Values estimated by a neural network for known or invented materials:

CaPt$_{2}$Al$_{5}$ [#71] by ML-r2SCAN -> worst-axis ρ$_{0λ}$ 19 ×10⁻¹⁶ Ω m²